Surrogate-model predictions for possibly hypothetical materials

formula	functional	remark	work of separation [J/m²]
Fe(110) on Mo2N(100) (anti-anatase structure)	ML-r2SCAN+rVV10	this method failed a lab check	4.0